# Machine-learning estimates for known or invented materials (not first-principles results)

We ran ML-r2SCAN+rVV10 and r2SCAN on Bi2Te2S (R3m) and found that its size of hydrostatic d is 13.86 pC/N.
When Sr3Ga3TaSi2S14 (P321) is calculated with ML-r2SCAN, the size of hydrostatic d is 0.42 pC/N.
When Mg2AlSbN4 (Pmn2_1) is calculated with ML-r2SCAN, the size of hydrostatic d is 0.80 pC/N.
We ran ML-r2SCAN+rVV10 and r2SCAN on gallium monoxide (P6_3mc) and found that its size of hydrostatic d is 3.65 pC/N.
We ran ML-r2SCAN on LaGeBO5 (P31) and found that its size of hydrostatic d is 0.65 pC/N.
We ran ML-r2SCAN+U and HSE06 on Ni2GaSbO6 (R3) and found that its size of hydrostatic d is 1.25 pC/N.
We ran ML-r2SCAN on ZnC2GeN4 (I-42m) and found that its size of hydrostatic d is 0.00 pC/N.
We ran ML-r2SCAN on Ra3Y4O9 (R32) and found that its size of hydrostatic d is 0.04 pC/N.
When BaB2GeO6 (P21) is calculated with ML-r2SCAN+U and HSE06, the size of hydrostatic d is 1.44 pC/N.
We ran ML-r2SCAN on Mg2ZnS3 (Imm2) and found that its size of hydrostatic d is 0.07 pC/N.
We ran ML-r2SCAN+rVV10 and r2SCAN on Al5Cd5Sb3As2S5 (R3m) and found that its size of hydrostatic d is 0.90 pC/N.
When Na2AgSb (F-43m) is calculated with ML-r2SCAN, the size of hydrostatic d is 0.00 pC/N.
We ran ML-r2SCAN on SrBiGaTiO6 (Pm) and found that its size of hydrostatic d is 15.15 pC/N.
We ran ML-r2SCAN+U and HSE06 on HfBa2O6 (Cm) and found that its size of hydrostatic d is 1.46 pC/N.
When LiAlP2O7 (P2_1) is calculated with ML-r2SCAN, the size of hydrostatic d is 1.04 pC/N.
We ran ML-r2SCAN on BeSn2Si2O7 (P-42_1m) and found that its size of hydrostatic d is 0.59 pC/N.
We ran ML-r2SCAN on Mg2InAsN4 (P-62c) and found that its size of hydrostatic d is 0.29 pC/N.
We ran ML-r2SCAN and HSE06 on Ag2MnSnTe4 (I-4) and found that its size of hydrostatic d is 0.01 pC/N.
We ran ML-r2SCAN on Cu3TaTeSe3 (R3m) and found that its size of hydrostatic d is 1.13 pC/N.
When Ag2MoSe4 (I-42m) is calculated with ML-r2SCAN+rVV10 and r2SCAN, the size of hydrostatic d is 0.00 pC/N.
When phosphorus pentasulfide (R3) is calculated with ML-r2SCAN+rVV10 and r2SCAN, the size of hydrostatic d is 1.66 pC/N.
When Gd5Mo2O12 (Pmn21) is calculated with ML-r2SCAN+U and HSE06, the size of hydrostatic d is 0.73 pC/N.
We ran ML-r2SCAN+rVV10 and r2SCAN on AcInPbS4 (P21) and found that its size of hydrostatic d is 5.51 pC/N.
We ran ML-r2SCAN+U and HSE06 on Ni2AlSbO6 (R3) and found that its size of hydrostatic d is 0.83 pC/N.
When Ge16Bi2Se5S14 (P213) is calculated with ML-r2SCAN+rVV10 and r2SCAN, the size of hydrostatic d is 1.37 pC/N.
We ran ML-r2SCAN on SrAl2SiS6 (P1) and found that its size of hydrostatic d is 6.58 pC/N.
When La3Ga5HfO14 (P321) is calculated with ML-r2SCAN, the size of hydrostatic d is 0.02 pC/N.
When SrCd4S5 (I-4) is calculated with ML-r2SCAN+rVV10 and r2SCAN, the size of hydrostatic d is 0.00 pC/N.
We ran ML-r2SCAN on ZnGa2GeN4 (I-42m) and found that its size of hydrostatic d is 0.00 pC/N.
When Cs6Na2Ca3La2Sn12 (P6_3mc) is calculated with ML-r2SCAN, the size of hydrostatic d is 1.10 pC/N.
We ran ML-r2SCAN on Ca2AsN3 (Cmc2_1) and found that its size of hydrostatic d is 6.11 pC/N.
We ran ML-r2SCAN+rVV10 and r2SCAN on cadmium thiogallate (R3m) and found that its size of hydrostatic d is 6.41 pC/N.